Output of a DFT surrogate for real and hypothetical materials (not calculations).

film of Rh3Se8 on 6H-SiC(0001)
functional: ML-r2SCAN meta-GGA
specific interfacial energy: 1.48 J m⁻²

film of TaPt2 on Si(001), with interfacial Hf
functional: ML-r2SCAN meta-GGA
specific interfacial energy: 0.15 J m⁻²

film of TiOs on Ge(111)
functional: ML-r2SCAN meta-GGA
specific interfacial energy: 1.22 J m⁻²

film of Ti5Sn3 on Si(001), with interfacial Hf
functional: ML-r2SCAN meta-GGA
specific interfacial energy: 0.04 J m⁻²

VPt2 on CdS(0001)
functional: ML-r2SCAN meta-GGA
specific interfacial energy: 1.15 J m⁻²

film of ScPd2Ga on H-terminated diamond(001)
functional: ML-r2SCAN meta-GGA
specific interfacial energy: 1.31 J m⁻²

film of MoSi2 on InP(001)
functional: ML-r2SCAN meta-GGA
specific interfacial energy: 1.75 J m⁻²

film of NiAl on InGaP2(001)
functional: ML-r2SCAN meta-GGA
specific interfacial energy: 1.06 J m⁻²

CoGa on InP(110)
functional: ML-r2SCAN meta-GGA
specific interfacial energy: 0.87 J m⁻²

film of WNi4 on BAs(001)
functional: ML-r2SCAN meta-GGA
specific interfacial energy: 1.06 J m⁻²

HfGa3 on Si(111)
functional: ML-r2SCAN meta-GGA
specific interfacial energy: 1.02 J m⁻²

film of TaIr on H-terminated diamond(001)
functional: ML-r2SCAN meta-GGA
specific interfacial energy: 2.88 J m⁻²